ML-r2SCAN and r2SCAN+rVV10 predicts that Zn3Te2S (P3m1, #156) has a lattice contribution to the static dielectric constant of 2.98.

ML-r2SCAN+U and HSE06 gives Na2CaF4 (P21/c, #14) a lattice contribution to the static dielectric constant of 4.9.

ML-r2SCAN meta-GGA gives Ca6ZnZr(BO3)6 (R-3, #148) a lattice contribution to the static dielectric constant of 9.7.

ML-r2SCAN meta-GGA gives Ba3AuSeS12 (P-1, #2) a lattice contribution to the static dielectric constant of 4.16.

ML-r2SCAN and HSE06 gives Sr2Cu(HNbO3)2(NbO3)2 (P-1, #2) a lattice contribution to the static dielectric constant of 17.2.

ML-r2SCAN meta-GGA gives Ca3Sn2O7 (I4/mmm, #139) a lattice contribution to the static dielectric constant of 31.6.

ML-r2SCAN+U and HSE06 predicts that CaAgCoF6 (Cc, #9) has a lattice contribution to the static dielectric constant of 5.3.

ML-r2SCAN meta-GGA predicts that SrGa2As2O7 (R32) has a lattice contribution to the static dielectric constant of 5.4.

ML-r2SCAN and r2SCAN+rVV10 predicts that SnGe3Se4 (Pm, #6) has a lattice contribution to the static dielectric constant of 9.0.

ML-r2SCAN meta-GGA gives LuP3O9 (Cc) a lattice contribution to the static dielectric constant of 3.23.

ML-r2SCAN and r2SCAN+rVV10 gives Mg4HgSe5 (P3, #143) a lattice contribution to the static dielectric constant of 3.69.

ML-r2SCAN meta-GGA gives SrMg5O6 (C2/m, #12) a lattice contribution to the static dielectric constant of 17.9.

ML-r2SCAN and r2SCAN+rVV10 predicts that ZnAl2S4 (zinc thioaluminate) (Cmc21, #36) has a lattice contribution to the static dielectric constant of 2.98.

ML-r2SCAN+U and HSE06 gives BaLaFeNbO6 (I-4, #82) a lattice contribution to the static dielectric constant of 36.0.

ML-r2SCAN+U and HSE06 predicts that CaFe4Sb2O12 (I4/m, #87) has a lattice contribution to the static dielectric constant of 13.5.

ML-r2SCAN meta-GGA gives KGd3O2NI3 (C2/m, #12) a lattice contribution to the static dielectric constant of 7.6.